Estimates, from a fitted model

# ML-estimated Young's modulus [gigapascals]; ML-estimated mean atomic volume [Å³ per atom]
Zr₃Bi₂S₆ = 59 24.0
Al₂.₉₂₈₅Cu₀.₁Ni₁.₉₄₉₅Fe₀.₀₂₂ = 220 13.49
Al₀.₈Pt₆.₁₃₀₄Pd₀.₁₈₉₆W₀.₈₈ = 250 14.80
HfNbVPtC₅N = 300 10.59
Cu₃Al = 120 12.40
TiZnO = 180 11.89
LuB₆ = 200 9.52
Pt₂W [Fm-3m, No. 225] = 370 15.01
Ca₂IrS₄ [I4₁/acd, No. 142] = 71 21.2
Cu₆Ge₅ = 120 14.67
Yb₁₄.₂Ce₀.₈C₁₉ = 120 14.69
Na₂Zr₂S₅ = 57 22.6
Sr₀.₉₅Ca₀.₀₅VO₃ [Pm-3m, No. 221] = 240 11.35
Ag₃Ge = 80 16.89
NiNbMnTiZrC₅ [Fm-3m, No. 225] = 340 10.52
Ta₀.₁₁Ti₀.₆₅V₀.₂₃₂₈Mo₀.₀₀₇₂C = 470 10.20
ZnTiNi2As2 [F-43m] = 140 14.73
Dy₅Mg₅Al₁₂Fe₄Sn₆ = 120 19.32
Ti₀.₂V₀.₈C = 470 9.47
Nb₀.₁Ti₀.₉C = 470 10.56
Sc2B4Mo = 390 10.83
Mn(IrO)₂ [Cmmm, No. 65] = 190 11.89
SrBaCdSb₂ = 51 34.7
Ag₂Se₀.₁₁S₀.₈₉ = 29 19.35